Learned estimates of DFT results for materials that may not exist (not calculations):

[ML-r2SCAN+rVV10] bilayer of NbCuI5 (remark: this method failed a lab check): work of separation = 0.235 J/m²
[ML-r2SCAN+rVV10] bilayer LiTe2Br (remark: this method failed a lab check): work of separation = 0.312 J/m²
[ML-r2SCAN+rVV10] bilayer of MnRuTe4 (remark: this method failed a lab check): work of separation = 0.491 J/m²
[ML-r2SCAN+rVV10] bilayer of BeIn2Se4 (remark: this method failed a lab check): work of separation = 0.295 J/m²
[ML-r2SCAN+rVV10] bilayer Fe3S4 (remark: this method failed a lab check): work of separation = 0.381 J/m²
[ML-r2SCAN+rVV10] bilayer of MgCl2 (remark: this method failed a lab check): work of separation = 0.168 J/m²
[ML-r2SCAN+rVV10] bilayer of CoAgTe4 (remark: this method failed a lab check): work of separation = 0.563 J/m²
[ML-r2SCAN+rVV10] bilayer of NbO2Cl2 (remark: this method failed a lab check): work of separation = 0.211 J/m²
[ML-r2SCAN+rVV10] bilayer Pd3Sn2Te2 (remark: this method failed a lab check): work of separation = 0.569 J/m²
[ML-r2SCAN+rVV10] bilayer of Sc3Te4 (remark: this method failed a lab check): work of separation = 0.311 J/m²
[ML-r2SCAN+rVV10] bilayer Sb2TeSe2 (remark: this method failed a lab check): work of separation = 0.311 J/m²
[ML-r2SCAN+rVV10] bilayer AgC2Se2O6F6 (remark: this method failed a lab check): work of separation = 0.195 J/m²
[ML-r2SCAN+rVV10] bilayer of TaO2I (remark: this method failed a lab check): work of separation = 0.275 J/m²
[ML-r2SCAN+rVV10] bilayer Ni5AlI2 (remark: this method failed a lab check): work of separation = 0.350 J/m²
[ML-r2SCAN+rVV10] bilayer of Ta3SiTe6 (remark: this method failed a lab check): work of separation = 0.362 J/m²
[ML-r2SCAN+rVV10] bilayer of YH4 (remark: this method failed a lab check): work of separation = 0.417 J/m²